Machine-learning estimates, not calculations

Compound	System	Theory	E_bind (neutral defects, energy cost of separating the pair) [eV]
zinc-blende gallium arsenide	P_As–Se_As center	estimated HSE06	-0.01